Surrogate-model predictions

{"formula": "ferroelectric orthorhombic HfO2", "case": "substitutional Be on the Hf site complexed with substitutional Zr on the Hf site", "xc": "ML-HSE06", "remark": "shallow levels aren't counted", "(1-/2-) double acceptor level above the valence band [eV]": 1.4}
{"formula": "SiC", "sg": "F-43m", "case": "N migration by the vacancy mechanism, 3C, on Si's site, paired with a vacancy of Si, charge 0", "xc": "ML-estimated HSE06", "migration barrier [eV]": 6.75}